4H-SiC(000$\bar{1}$)/VSi$_2$ interface by ML-r²SCAN => interfacial energy γ 2.5 J/m²